Surrogate-model predictions

formula; method; remark; work of separation W_sep [J/m^2]
film of hexagonal Nb3Se4(10-10) on bcc Nb(110); ML-predicted r²SCAN+rVV10; -; 2
SrMoO4(112)/CuPd(110) interface; ML-predicted r²SCAN+rVV10; this method failed a lab check: a work of adhesion's change between two substrates; 0.8
film of cubic TmAu(110) on hexagonal Mo2GaC(10-12); ML-predicted r²SCAN+rVV10; -; 2.9
NiAl(110) on C-ended Ti3AlC(001) (antiperovskite structure); ML-predicted r²SCAN+rVV10; this method has passed no lab check, and failed one on pairs that react; 2.9